# Estimates from a network trained on simulations

formula & symmetry & method & remark & result \\
\hline
C2/m CuAl (001) contact on P6$_3$/mmc indium monoselenide (0001) & - & ML-r²SCAN+rVV10 with HSE06 band edges & this method failed a lab check & p-SBH 1.24 eV \\
NiTe$_3$WAu & #160 & ML-r2SCAN & - & lowest plasma frequency ω$_p$ 1.30 eV \\